actinium triiodide [Cmcm, No. 63] | ML-r2SCAN+rVV10 and r2SCAN | integrated IR intensity (strongest peak) 137 km/mol
Sn3NP2 [C2/m, No. 12] | ML-r2SCAN+rVV10 and r2SCAN | integrated IR intensity (strongest peak) 972 km/mol
InYZnO4 [Imma, No. 74] | ML-DFT (r2SCAN) | integrated IR intensity (strongest peak) 1240 km/mol
Ba6NbTe8 [Fm-3m] | ML-PBEsol+U | integrated IR intensity (strongest peak) 944 km/mol
CsKLaGdPd2O6 [C2/m] | ML-DFT (r2SCAN) | integrated IR intensity (strongest peak) 1901 km/mol
Cs2GeSe2S [C2/m, No. 12] | ML-r2SCAN and HSE06 | integrated IR intensity (strongest peak) 248 km/mol
Al3NaBa2O7 [P4_2/mnm, No. 136] | ML-DFT (r2SCAN) | integrated IR intensity (strongest peak) 1532 km/mol
B10H6CaN4O4 [I4_1/amd, No. 141] | ML-r2SCAN+rVV10 and r2SCAN | integrated IR intensity (strongest peak) 2455 km/mol